Rough figures, taken from calculations and perturbed at random

| Compound | Space group | Case | Functional | Remark | Result |
|---|---|---|---|---|---|
| α-aluminum(III) oxide | R-3c | hafnium-fluorine pair (HfAl–FO) | approximate HSE06 | - | transition level above valence band (+2/+1) 6.68 eV |
| α-quartz silicon(IV) oxide | - | hydrogen-hydrogen pair (H_i–H_i) | approximate HSE06 | the host may rearrange around H_i–H_i(-2) | binding energy (positive if they attract) (H_i(-1) + H_i(-1) → H_i–H_i(-2)) -0.45 eV |
| diindium trioxide | Ia-3 | tungsten hopping between interstitial positions, bixbyite, +6 charge state | approximate r²SCAN | r2SCAN's barrier changed by -1.14 eV from the smaller supercell to the larger, so it may not be converged in the cell's size; In r2SCAN a form with the displaced host atom further from the guest, or the host further rearranged, lies up to 1.2 eV below the lowest compact form | migration barrier (in all three dimensions) 1.89 eV |
| wurtzite gallium mononitride | - | vacancy-oxygen pair (VGa–ON) | approximate HSE06 | - | transition level above valence band (0/-1) 1.4 eV |
| gallium monoarsenide | F-43m | calcium hopping between interstitial positions, zinc-blende, +2 charge state | approximate r²SCAN | - | migration barrier (in all three dimensions) 1.3 eV |
| hafnium zirconate | Pc | tantalum-lanthanum pair (TaHf–LaZr), an ordered alloy | approximate HSE06 | - | binding energy (positive if they attract) (between neutral defects) 4.36 eV |
| elemental silicon-I | - | boron-vacancy complex (VSi–BSi) | approximate HSE06 | - | transition level above valence band (0/-1) 0.71 eV |
| monoclinic hafnium(IV) oxide | - | zirconium-niobium pair (ZrHf–NbHf) | approximate HSE06 | - | binding energy (positive if they attract) (between neutral defects) 0.58 eV |
| 4H-carborundum | - | carbon-magnesium pair (C_i–Mg_Si) | approximate HSE06 | Mg_Si–C_i(+2) can rearrange into a lower defect; Mg_Si–C_i can rearrange into a lower defect | binding energy (positive if they attract) (Mg_Si(0) + C_i(+2) → Mg_Si–C_i(+2)) 2.6 eV |
| h-BN | P63/mmc | Si on B's site next to a vacancy of B | approximate HSE06 | Si_B–v_B(-3) may not be converged | transition level above valence band (-2/-3) 5.64 eV |
| monoclinic zirconium(IV) oxide | P2_1/c | oxygen-chlorine pair (O_i–Cl_O) | approximate HSE06 | Cl_O–O_i(+5) has rearranged away from the named sites; the host may rearrange around Cl_O–O_i(+5); Cl_O–O_i(+5) may not be converged; Cl_O–O_i(+3) has rearranged away from the named sites | transition level above valence band (+5/+3) 0.58 eV |
| Y2O3 | Ia-3 | Sb migration by the interstitial mechanism, bixbyite, charge -1 | approximate r²SCAN | - | migration barrier (in all three dimensions) 1.8 eV |